K(111)/Li3As(0001), lattice match 2; ML-r2SCAN+rVV10 (remark: this method failed a lab check); work per unit area to separate the interface into two free surfaces 0.3 J m-2
PbS(110)/Co3Si(100) [Fm-3m]; ML-r2SCAN+rVV10 (remark: this method failed a lab check); work per unit area to separate the interface into two free surfaces 2.2 J m-2